README: all listed values are machine-learned estimates of what the stated method would give and should not be cited as calculations or measurements. Some random noise has been added.

Here the pair binding energy (neutral charge states, negative if unbound) for silicon containing Sb on the Si sublattice and one Se atom in place of a host Si atom as nearest neighbours is given by surrogate HSE06 as 0.9 eV.
Next is an added Pd atom on top of the layer next to a single Hf atom replacing Te in monolayer MoTe2, where surrogate HSE06 puts the defect binding energy (pair and separate parts all uncharged, positive means bound) at about 1.9 eV.
Evaluating the pair dissociation energy (energy needed to split the neutral pair into isolated neutral defects) for Bi at a site normally held by Be directly beside Br at a site normally held by O in wurtzite BeO with surrogate HSE06 gives about -1.51 eV.
Estimated defect-pair binding energy (all species neutral, positive for attraction) for a pair of adjacent defects in Si comprising an extra Hf atom between lattice sites and Ge occupying one Si site (surrogate HSE06): about 0.17 eV.
The table lists the surrogate r2SCAN relaxed separation work for a layer of Ni(111) on a substrate of rock salt-type TaN(001) with a sheet density of 9.4e14 O atoms per cm² sandwiched between them (remark: not checked against measurements) as about 1.3 J/m2.
Turning to the N-on-As substitution as a nearest neighbour of the Zr interstitial in zinc-blende AlAs, the surrogate HSE06 pair binding strength (energy by which the neutral pair lies below its separate neutral constituents) amounts to 0.5 eV.
In the surrogate r2SCAN description of Au at an interstitial site at the buried interface of Mo3Si-covered Ge(111) (remark: an idealized interface), the best-site segregation energy (interface minus semiconductor interior) is -3.41 eV.
This section concerns CuAu(101) deposited over 1.3e15 atoms/cm² of Cl on Ta2C(01-11) (anti-CdI2 structure) (remark: this method has passed no lab check, and failed one on pairs that react), whose work of separation (relaxed, with the impurity staying on whichever surface gives the lower energy) in surrogate r2SCAN+rVV10 is about 1.6 J/m2.
This section concerns one P atom in place of a host O atom paired with an extra vanadium atom between lattice sites at nearest-neighbour distance in Al2O3 (C2/m), whose pair dissociation energy (energy needed to split the neutral pair into isolated neutral defects) in surrogate HSE06 is 4.9 eV.
The surrogate HSE06 functional places the neutral-state binding energy for Si on the O sublattice adjacent to Si on the O sublattice in bixbyite In2O3 at 0.17 eV.
With the surrogate r2SCAN functional, the interfacial dopant segregation energy for the B interstitial at the interface of Si(110) with an overlayer of PtGe2 (remark: an idealized interface) works out to -3.4 eV.
Modelling an extra S atom between lattice sites attached to the vacancy-dopant cluster C4V in silicon (remark: all defects neutral) with surrogate HSE06, one finds that the interstitial-to-cluster binding energy is about 2.54 eV.
